{"compound": "LaGaSe3", "space_group": "Cmcm", "method": "ML-HSE", "predicted bandgap energy [eV]": 1.1}
{"compound": "AgMgAlF6", "space_group": "P-31c", "method": "ML-r2SCAN+U", "remark": "without LO-TO splitting", "top zone-centre optical mode [cm-1]": 637}
{"compound": "Hf2Pd3Zn", "space_group": "P4mm", "method": "ML-r²SCAN", "shear modulus μ [GPa]": 56}
{"compound": "amorphous HfTiO4–InAs interface", "method": "ML-r2SCAN with hybrid band edges", "remark": "a learned potential made the glass; this method failed a lab check", "conduction band discontinuity (HfTiO4 relative to InAs) [eV]": 2.4}